Machine-learning estimates for possibly hypothetical materials

Within ML-r2SCAN+rVV10 with HSE06 band edges, In(101) in contact with X2 oxyorthosilicate-structured Y2SiO5(−111) is found to have an n-SBH of 2.60 eV. The (001) surface of Ga4AuAg (space group No. 123) was studied in ML-r²SCAN, where its workfunction equals 4.27 eV.